crystal, space group, functional, elastic stiffness C13 [GPa]
In₂GaCu₆B₃, #76, ML-r²SCAN, 79
GaWFe4, P-3m1, ML-r²SCAN, 95
Sr2CsZrO6, P21/c, ML-r²SCAN, 48
CH3N4NaO2, P21/c, ML-r2SCAN+rVV10, 20
Sc₄Mg₅Zr, #123, ML-r²SCAN, 48
BiZn₂SbO₆, #146, ML-r²SCAN, 76
Bi2PdF8, C2/m, ML-r2SCAN+rVV10, 53
Ni₃PtSi₃Al, #25, ML-r²SCAN, 130